(B$_2$O$_3$)$_{0.515}$(ZnO)$_{0.485}$ glass | ML-r²SCAN+rVV10 (remark: a learned potential made the glass) | tensile modulus: 57 GPa
Sn$_{25}$Ge$_3$Te$_{65}$S$_7$ glass | ML-r²SCAN+rVV10 (remark: a learned potential made the glass) | tensile modulus: 22.7 GPa
(SrO)$_{0.543}$(Ta$_2$O$_5$)$_{0.235}$(SiO$_2$)$_{0.222}$ glass | ML-r²SCAN+rVV10 (remark: a learned potential made the glass) | tensile modulus: 66 GPa
(ZnO)$_{0.819}$(SnO$_2$)$_{0.145}$(Ga$_2$O$_3$)$_{0.036}$ glass | ML-r²SCAN+rVV10 (remark: a learned potential made the glass) | tensile modulus: 101 GPa
(ZnO)$_{0.701}$(P$_2$O$_5$)$_{0.299}$ glass | ML-r²SCAN+rVV10 (remark: a learned potential made the glass) | tensile modulus: 64 GPa
amorphous Si67Ta33 oxide | ML-r²SCAN+rVV10 (remark: a learned potential made the glass) | tensile modulus: 69 GPa
(Bi$_2$O$_3$)$_{0.35}$(BaO)$_{0.308}$(SrO)$_{0.294}$(Nb$_2$O$_5$)$_{0.049}$ glass | ML-r²SCAN+rVV10 (remark: a learned potential made the glass) | tensile modulus: 37.5 GPa
In$_{28}$As$_{34}$Te$_9$S$_{29}$ glass | ML-r²SCAN+rVV10 (remark: a learned potential made the glass) | tensile modulus: 34.8 GPa
amorphous Fe82Ti12B6 | ML-r2SCAN (remark: a learned potential made the glass; the modulus is about 15% above a fully relaxed glass's) | tensile modulus: 138 GPa
Al$_{17}$Si$_{13}$Te$_{70}$ glass | ML-r²SCAN+rVV10 (remark: a learned potential made the glass) | tensile modulus: 20.4 GPa
(TiO$_2$)$_{0.675}$(Nb$_2$O$_5$)$_{0.183}$(WO$_3$)$_{0.071}$(SiO$_2$)$_{0.071}$ glass | ML-r²SCAN+rVV10 (remark: a learned potential made the glass) | tensile modulus: 90 GPa
Si$_{18}$C$_{56}$N$_{22}$H$_4$ glass (at.%, 2.419 g/cc) | ML-r²SCAN+rVV10 (remark: a learned potential made the glass) | tensile modulus: 206 GPa
(SiO$_2$)$_{0.817}$(Al$_2$O$_3$)$_{0.148}$(B$_2$O$_3$)$_{0.036}$ glass | ML-r²SCAN+rVV10 (remark: a learned potential made the glass) | tensile modulus: 71 GPa
Ge$_{66}$Se$_{34}$ glass | ML-r²SCAN+rVV10 (remark: a learned potential made the glass) | tensile modulus: 44.6 GPa
amorphous La83B10Co7 oxynitride with 17% N | ML-r²SCAN+rVV10 (remark: a learned potential made the glass) | tensile modulus: 74 GPa
amorphous P70Se25Ge5 oxide | ML-r²SCAN+rVV10 (remark: a learned potential made the glass) | tensile modulus: 50.5 GPa
Ge$_{32}$Si$_{36}$Te$_{32}$ glass | ML-r²SCAN+rVV10 (remark: a learned potential made the glass) | tensile modulus: 49.9 GPa
(Ga$_2$O$_3$)$_{0.754}$(ZnO)$_{0.246}$ glass | ML-r²SCAN+rVV10 (remark: a learned potential made the glass) | tensile modulus: 111 GPa
La$_{0.94}$Y$_{0.06}$ON$_{0.333}$ glass | ML-r²SCAN+rVV10 (remark: a learned potential made the glass) | tensile modulus: 70 GPa
(Nb$_2$O$_5$)$_{0.46}$(TiO$_2$)$_{0.277}$(ZrO$_2$)$_{0.131}$(HfO$_2$)$_{0.131}$ glass | ML-r²SCAN+rVV10 (remark: a learned potential made the glass) | tensile modulus: 88 GPa
amorphous C87Al8N5 at 3.233 g/cm³ | ML-r²SCAN+rVV10 (remark: a learned potential made the glass) | tensile modulus: 655 GPa
Hf$_{0.76}$Y$_{0.24}$O$_{0.752}$N$_{0.752}$ glass | ML-r²SCAN+rVV10 (remark: a learned potential made the glass) | tensile modulus: 147 GPa
glassy Zr$_{54}$Cu$_{46}$ | ML-r2SCAN (remark: a learned potential made the glass; the modulus is about 15% above a fully relaxed glass's) | tensile modulus: 76 GPa
Zr$_{28}$As$_8$Se$_{64}$ glass | ML-r²SCAN+rVV10 (remark: a learned potential made the glass) | tensile modulus: 36.7 GPa
amorphous H71Si18B11 oxynitride with 28% N | ML-r²SCAN+rVV10 (remark: a learned potential made the glass) | tensile modulus: 59 GPa
W$_{22}$Ge$_5$Se$_{73}$ glass | ML-r²SCAN+rVV10 (remark: a learned potential made the glass) | tensile modulus: 25.5 GPa
(Y$_2$O$_3$)$_{0.404}$(La$_2$O$_3$)$_{0.263}$(SiO$_2$)$_{0.246}$(Ta$_2$O$_5$)$_{0.088}$ glass | ML-r²SCAN+rVV10 (remark: a learned potential made the glass) | tensile modulus: 95 GPa
amorphous Hf50Nb32Fe18 oxide | ML-r²SCAN+rVV10 (remark: a learned potential made the glass) | tensile modulus: 111 GPa
Hf$_{0.9}$Ta$_{0.1}$O$_{1.842}$N$_{0.139}$ glass | ML-r²SCAN+rVV10 (remark: a learned potential made the glass) | tensile modulus: 151 GPa
glassy Fe$_{66}$Si$_7$P$_{27}$ | ML-r2SCAN (remark: a learned potential made the glass; the modulus is about 15% above a fully relaxed glass's) | tensile modulus: 157 GPa
(B$_2$O$_3$)$_{0.417}$(MgO)$_{0.425}$(P$_2$O$_5$)$_{0.157}$ glass | ML-r²SCAN+rVV10 (remark: a learned potential made the glass) | tensile modulus: 56 GPa
amorphous Zr57Si26Sr17 oxynitride with 20% N | ML-r²SCAN+rVV10 (remark: a learned potential made the glass) | tensile modulus: 107 GPa